These calculated values have been blurred a little, so none is exact

Crystal & System & Functional & Remark & (-2/-3) level measured from the valence band maximum [eV] \\
\hline
2H-WS2 & nearest-neighbor pair of a vacancy on the tungsten site and nitrogen substituting for sulfur & approximate HSE06 & N_S–v_W(-3) may not be converged & 1.31 \\